Estimates, from a fitted model

Each compound, then its ML-estimated incompressibility [GPa]
Bi1.85Y0.15O3: 65
Sn(BrO3)2: 24
chromium(II) oxide: 150
La7TaSe8O4 (space group Pbam): 75
Cl3N: 6.8
Ca3.07Ho0.93Bi3: 42
Y2Si7Ru3: 160
NdAlGa3N5: 170
Au0.45Pt0.55Te2: 55
Si3S4: 21
FeZn: 120
N6O5: 6.7
CuCoNi: 160
NaBaH2C3O7: 35
Mg3Ge9B36C: 150
AsAu (space group P2_1/c): 62
Sm6Cu3Bi4S18: 66
O6RuSr4: 110
MgGa10O16: 190
Na5Sr3ReO9: 71
Ge2Sb: 52
YNiIn5: 73
Sm2Hf2O7: 180
Au4Ru: 180
NaInFe4O8 (space group F-43m): 160
NbCuPt2S5: 47
Fe4NiP2: 160
Zr5O4 (space group Pnma): 190
V6Ge2C3: 200
Er4Hf3O12: 170
SrP2Ge: 53
Ba2MgCu2(BiO4)2: 71